{"compound": "Al₀.₅Ga₀.₅As₀.₄₃₇₅Sb₀.₅₆₂₅/In₀.₅₆₂₅Al₀.₁₈₇₅Ga₀.₂₅As heterojunction, strained to InP (001)", "method": "ML-HSE06 with spin–orbit coupling", "remark": "this method failed a lab check", "electron barrier from the first layer into the second [eV]": -0.8}
{"compound": "ZnₓMg₁₋ₓS (x = 0.25)/GaAs₁₋ₓSbₓ (x = 0.75) heterojunction, strained to In₀.₇₅Al₀.₂₅As (001)", "method": "ML-HSE06 with spin–orbit coupling", "remark": "this method failed a lab check", "electron barrier from the first layer into the second [eV]": -0.3}
{"compound": "AlₓGa₁₋ₓSb (x = 0.9375)/AlₓGa₁₋ₓSb (x = 0.625) heterojunction, strained to InAs (001)", "method": "ML-HSE06 with spin–orbit coupling", "remark": "this method failed a lab check", "electron barrier from the first layer into the second [eV]": 0.0}
{"compound": "AlₓGa₁₋ₓP (x = 0.25)/Al₀.₁₈₇₅Ga₀.₈₁₂₅As₀.₈₁₂₅P₀.₁₈₇₅ heterojunction, strained to GaAs (001)", "method": "ML-HSE06 with spin–orbit coupling", "remark": "this method failed a lab check", "electron barrier from the first layer into the second [eV]": 0.3}
{"compound": "ZnS0.4375Se0.5625/In0.875Ga0.125As0.1875P0.8125 on GaAs0.1875P0.8125(001)", "method": "ML-HSE06 with spin–orbit coupling", "remark": "this method failed a lab check", "electron barrier from the first layer into the second [eV]": -0.5}
{"compound": "In₀.₃₇₅Ga₀.₆₂₅As₀.₈₁₂₅Sb₀.₁₈₇₅/InₓAl₁₋ₓAs (x = 0.0625) heterojunction, strained to InAs (001)", "method": "ML-HSE06 with spin–orbit coupling", "remark": "this method failed a lab check", "electron barrier from the first layer into the second [eV]": 0.7}
{"compound": "Hg₀.₃₇₅Cd₀.₆₂₅Se₀.₆₂₅Te₀.₃₇₅/Hg₀.₃₁₂₅Cd₀.₆₈₇₅S₀.₀₆₂₅Te₀.₉₃₇₅ heterojunction, strained to CdTe (001)", "method": "ML-HSE06 with spin–orbit coupling", "remark": "this method failed a lab check", "electron barrier from the first layer into the second [eV]": 0.4}
{"compound": "Si₁₋ₓGeₓ (x = 0.125)/Si heterojunction, strained to Si₀.₈₇₅Ge₀.₁₂₅ (110)", "method": "ML-HSE06 with spin–orbit coupling", "remark": "this method failed a lab check", "electron barrier from the first layer into the second [eV]": -0.1}
{"compound": "Si₁₋ₓGeₓ (x = 0.90625)/Si₁₋ₓGeₓ (x = 0.4375) heterojunction, strained to Si₀.₅₃₁₂₅Ge₀.₄₆₈₇₅ (001)", "method": "ML-HSE06 with spin–orbit coupling", "remark": "this method failed a lab check", "electron barrier from the first layer into the second [eV]": -0.3}
{"compound": "AlₓGa₁₋ₓN (x = 0.4375)/InₓAl₁₋ₓN (x = 0.125) heterojunction, strained to Cd₀.₀₆₂₅Zn₀.₉₃₇₅O (0001)", "method": "ML-HSE06 with spin–orbit coupling", "remark": "this method failed a lab check", "electron barrier from the first layer into the second [eV]": 0.2}
{"compound": "Al₀.₈₇₅Ga₀.₁₂₅As₀.₈₁₂₅P₀.₁₈₇₅/GaAs heterojunction, strained to InP (001)", "method": "ML-HSE06 with spin–orbit coupling", "remark": "this method failed a lab check", "electron barrier from the first layer into the second [eV]": -0.3}
{"compound": "GaSb/Cd₀.₃₇₅Mg₀.₆₂₅Se₀.₈₁₂₅Te₀.₁₈₇₅ heterojunction, strained to GaSb (001)", "method": "ML-HSE06 with spin–orbit coupling", "remark": "this method failed a lab check", "electron barrier from the first layer into the second [eV]": 0.0}
{"compound": "In₀.₁₈₇₅Al₀.₇₅Ga₀.₀₆₂₅As/AlₓGa₁₋ₓAs (x = 0.25) heterojunction, strained to GaAs (110)", "method": "ML-HSE06 with spin–orbit coupling", "remark": "this method failed a lab check", "electron barrier from the first layer into the second [eV]": 0.1}
{"compound": "InₓAl₁₋ₓAs (x = 0.75)/In₀.₆₂₅Al₀.₃₇₅As₀.₈₇₅Sb₀.₁₂₅ heterojunction, strained to InP (001)", "method": "ML-HSE06 with spin–orbit coupling", "remark": "this method failed a lab check", "electron barrier from the first layer into the second [eV]": 0.2}
{"compound": "In0.1875Al0.625Ga0.1875As/In0.625Ga0.375P on InAs(001)", "method": "ML-HSE06 with spin–orbit coupling", "remark": "this method failed a lab check", "electron barrier from the first layer into the second [eV]": -0.3}
{"compound": "Zn0.625Cd0.375Se/Zn0.0625Cd0.5625Mg0.375Se on InP(001)", "method": "ML-HSE06 with spin–orbit coupling", "remark": "this method failed a lab check", "electron barrier from the first layer into the second [eV]": 0.0}
{"compound": "Si₀.₁₂₅Ge₀.₇₈₁₂₅Sn₀.₀₉₃₇₅/Si₁₋ₓGeₓ (x = 0.34375) heterojunction, strained to Ge (001)", "method": "ML-HSE06 with spin–orbit coupling", "remark": "this method failed a lab check", "electron barrier from the first layer into the second [eV]": -0.5}
{"compound": "ZnSe₁₋ₓTeₓ (x = 0.4375)/AlₓGa₁₋ₓP (x = 0.9375) heterojunction, strained to GaAs (001)", "method": "ML-HSE06 with spin–orbit coupling", "remark": "this method failed a lab check", "electron barrier from the first layer into the second [eV]": -0.6}
{"compound": "AlₓGa₁₋ₓN (x = 0.1875)/In₀.₃₁₂₅Al₀.₆₂₅Ga₀.₀₆₂₅N heterojunction, strained to ZnO (10−10)", "method": "ML-HSE06 with spin–orbit coupling", "remark": "this method failed a lab check", "electron barrier from the first layer into the second [eV]": -0.3}
{"compound": "InP₁₋ₓSbₓ (x = 0.375)/InSb heterojunction, strained to ZnSe₀.₃₁₂₅Te₀.₆₈₇₅ (110)", "method": "ML-HSE06 with spin–orbit coupling", "remark": "this method failed a lab check", "electron barrier from the first layer into the second [eV]": 0.1}
{"compound": "InP₁₋ₓSbₓ (x = 0.5625)/In₀.₈₁₂₅Ga₀.₁₈₇₅As₀.₈₇₅Sb₀.₁₂₅ heterojunction, strained to GaSb (001)", "method": "ML-HSE06 with spin–orbit coupling", "remark": "this method failed a lab check", "electron barrier from the first layer into the second [eV]": -0.5}
{"compound": "InₓGa₁₋ₓAs (x = 0.3125)/GaAs₁₋ₓPₓ (x = 0.1875) heterojunction, strained to GaSb (001)", "method": "ML-HSE06 with spin–orbit coupling", "remark": "this method failed a lab check", "electron barrier from the first layer into the second [eV]": 0.2}
{"compound": "GaP/Al₀.₈₇₅Ga₀.₁₂₅As₀.₈₇₅P₀.₀₆₂₅Sb₀.₀₆₂₅ heterojunction, strained to GaAs (110)", "method": "ML-HSE06 with spin–orbit coupling", "remark": "this method failed a lab check", "electron barrier from the first layer into the second [eV]": 0.0}
{"compound": "Si₁₋ₓGeₓ (x = 0.5625)/HgₓMg₁₋ₓSe (x = 0.4375) heterojunction, strained to Ge (110)", "method": "ML-HSE06 with spin–orbit coupling", "remark": "this method failed a lab check", "electron barrier from the first layer into the second [eV]": -0.4}
{"compound": "In₀.₅₆₂₅Ga₀.₄₃₇₅As₀.₅P₀.₅/InₓAl₁₋ₓAs (x = 0.125) heterojunction, strained to Si₀.₂₅Ge₀.₇₅ (001)", "method": "ML-HSE06 with spin–orbit coupling", "remark": "this method failed a lab check", "electron barrier from the first layer into the second [eV]": 0.3}
{"compound": "GaAs/Zn₀.₀₆₂₅Cd₀.₆₂₅Mg₀.₃₁₂₅S heterojunction, strained to Zn₀.₀₆₂₅Cd₀.₉₃₇₅S (001)", "method": "ML-HSE06 with spin–orbit coupling", "remark": "this method failed a lab check", "electron barrier from the first layer into the second [eV]": 0.0}
{"compound": "InAs/In₀.₅Al₀.₅As₀.₃₁₂₅P₀.₆₈₇₅ heterojunction, strained to In₀.₉₆Ga₀.₀₄P (110)", "method": "ML-HSE06 with spin–orbit coupling", "remark": "this method failed a lab check", "electron barrier from the first layer into the second [eV]": 0.8}
{"compound": "GaN/Cd0.5625Mg0.4375S on Si(110)", "method": "ML-HSE06 with spin–orbit coupling", "remark": "this method failed a lab check", "electron barrier from the first layer into the second [eV]": -0.2}
{"compound": "GaSb/Hg0.3125Zn0.6875S0.0625Te0.9375 on In0.375Al0.625As(001)", "method": "ML-HSE06 with spin–orbit coupling", "remark": "this method failed a lab check", "electron barrier from the first layer into the second [eV]": -0.1}
{"compound": "Al0.375Ga0.625Sb/In0.8125Ga0.1875As0.5Sb0.5 on AlP0.25Sb0.75(001)", "method": "ML-HSE06 with spin–orbit coupling", "remark": "this method failed a lab check", "electron barrier from the first layer into the second [eV]": -0.9}
{"compound": "AlAs₁₋ₓSbₓ (x = 0.625)/InₓAl₁₋ₓP (x = 0.375) heterojunction, strained to GaAs (110)", "method": "ML-HSE06 with spin–orbit coupling", "remark": "this method failed a lab check", "electron barrier from the first layer into the second [eV]": 0.2}
{"compound": "InₓAl₁₋ₓAs (x = 0.8125)/AlSb heterojunction, strained to InAs (110)", "method": "ML-HSE06 with spin–orbit coupling", "remark": "this method failed a lab check", "electron barrier from the first layer into the second [eV]": 1.2}